1. Sc2Si2O7 in C2/m, Pr on Sc's site, in the growth that favours it most: ML-r2SCAN with HSE06 band edges (remark: further charges may be stable) formation energy with Fermi level in mid gap 0.85 eV
2. HgZn3S4 in Pmn21, P on S's site: an ML model of the study of a defect (r2SCAN, against HSE06's band edges) (remark: further charges may be stable) defect's formation energy in mid-gap, under the growth that favours it 1.44 eV
3. SnS2 in P-3m1, N atom occupying a S lattice site, in the growth environment that most promotes this defect: ML-r2SCAN+rVV10 with HSE06 band edges (remark: further charges may be stable) formation energy with Fermi level in mid gap 3.19 eV
4. ordered MgTe0.5S0.5 in I-42d, P atom occupying a S lattice site: an ML model of the study of a defect (r2SCAN, against HSE06's band edges) (remark: further charges may be stable) defect's formation energy in mid-gap, under the growth that favours it 0.79 eV
5. Be2TiO4 in P4322, F atom occupying an O lattice site, in the growth environment that most promotes this defect: ML-r2SCAN with HSE06 band edges (remark: further charges may be stable) formation energy with Fermi level in mid gap -1.06 eV
6. FeP2 in Cmce, Si atom occupying a P lattice site, in the growth environment that most promotes this defect: ML-r2SCAN with HSE06 band edges (remark: further charges may be stable) formation energy with Fermi level in mid gap 0.77 eV
7. ordered GaSb0.75As0.25 in P-43m, interstitial H atom: an ML model of the study of a defect (r2SCAN+rVV10, against HSE06's band edges) (remark: further charges may be stable) defect's formation energy in mid-gap, under the growth that favours it 1.88 eV
8. CsNaHgTe2 in I-4m2, Tb atom occupying a Na lattice site, in the growth environment that most promotes this defect: ML-r2SCAN+rVV10 with HSE06 band edges (remark: further charges may be stable) formation energy with Fermi level in mid gap 0.60 eV
9. BaMgBiF in P4/nmm, Cu atom occupying a Mg lattice site, in the growth environment that most promotes this defect: ML-r2SCAN+rVV10 with HSE06 band edges (remark: further charges may be stable) formation energy with Fermi level in mid gap 0.45 eV
10. Ag2MgSiTe3S in Cm, missing Te atom, in the growth environment that most promotes this defect: ML-r2SCAN with HSE06 band edges (remark: further charges may be stable) formation energy with Fermi level in mid gap 1.91 eV
11. Cu2CdSnSe2S2 in Fmm2, O atom occupying a Se lattice site, in the growth environment that most promotes this defect: ML-r2SCAN with HSE06 band edges (remark: further charges may be stable) formation energy with Fermi level in mid gap 0.94 eV
12. Al2GeSe in I-42d, Co atom occupying an Al lattice site, in the growth environment that most promotes this defect: ML-r2SCAN with HSE06 band edges (remark: further charges may be stable) formation energy with Fermi level in mid gap 2.90 eV